Estimated by a model fitted to DFT

{"compound": "wurtzite-type ZnO(10−10)/CuZn(110) interface", "method": "ML-estimated r2SCAN+rVV10", "remark": "this method failed a lab check: a work of adhesion's change between two substrates", "interfacial work of separation [J/m^2]": 1.4}
{"compound": "Pm-3m NbRh3(100) on Fm-3m TaN(100)", "method": "ML-estimated r2SCAN+rVV10", "interfacial work of separation [J/m^2]": 3.8}
{"compound": "cubic LuPd(100)/cubic FeNi3(100) junction", "method": "ML-estimated r2SCAN+rVV10", "interfacial work of separation [J/m^2]": 4.1}
{"compound": "P63/mmc WB2(0001) on Pm-3m PrB6(111)", "method": "ML-estimated r2SCAN+rVV10", "interfacial work of separation [J/m^2]": 3.9}
{"compound": "orthorhombic NiSi(111)/fcc Cu(100) junction", "method": "ML-estimated r2SCAN+rVV10", "interfacial work of separation [J/m^2]": 3.5}
{"compound": "hexagonal AuSn(10-11)/tetragonal BaNb4O6(001) junction", "method": "ML-estimated r2SCAN+rVV10", "interfacial work of separation [J/m^2]": 1}
{"compound": "rhombohedral CuAlO2(01-12)/rhombohedral B6P(10-11) junction", "method": "ML-estimated r2SCAN+rVV10", "interfacial work of separation [J/m^2]": 1.8}
{"compound": "Pd(001) on Ti-ended Ti2SnC(0001) (211 MAX structure)", "method": "ML-estimated r2SCAN+rVV10", "remark": "this method has passed no lab check, and failed one on pairs that react", "interfacial work of separation [J/m^2]": 5.6}
{"compound": "Pnma Sr2Sn(001) on P42/mnm MnO2(101)", "method": "ML-estimated r2SCAN+rVV10", "interfacial work of separation [J/m^2]": 2.6}
{"compound": "β-NaFeO2-type LiGaO2(100)/Na(110) interface", "method": "ML-estimated r2SCAN+rVV10", "remark": "this method failed a lab check: a work of adhesion's change between two substrates", "interfacial work of separation [J/m^2]": 1.5}
{"compound": "matlockite-type LaOBr(001)/RuAl(110) interface", "method": "ML-estimated r2SCAN+rVV10", "remark": "this method failed a lab check: a work of adhesion's change between two substrates", "interfacial work of separation [J/m^2]": 0.5}
{"compound": "fluorite-type CoSi2(110)/Cu3Au(111) interface", "method": "ML-estimated r2SCAN+rVV10", "remark": "this method has passed no lab check, and failed one on pairs that react", "interfacial work of separation [J/m^2]": 2.9}
{"compound": "trigonal Ta2C(0001)/cubic GeTe(111) junction", "method": "ML-estimated r2SCAN+rVV10", "remark": "this method failed a lab check: work of separation", "interfacial work of separation [J/m^2]": 2.9}
{"compound": "orthorhombic perovskite SrRuO3(010)/cubic Cu3TaSe4(110) junction", "method": "ML-estimated r2SCAN+rVV10", "remark": "this method failed a lab check: work of separation", "interfacial work of separation [J/m^2]": 0.9}
{"compound": "hexagonal NbN(10-10)/hexagonal InGaO3(0001) junction", "method": "ML-estimated r2SCAN+rVV10", "remark": "this method failed a lab check: work of separation", "interfacial work of separation [J/m^2]": 1}
{"compound": "cubic LaCd(111)/hexagonal Ta3AlC2(0001) junction", "method": "ML-estimated r2SCAN+rVV10", "interfacial work of separation [J/m^2]": 2.9}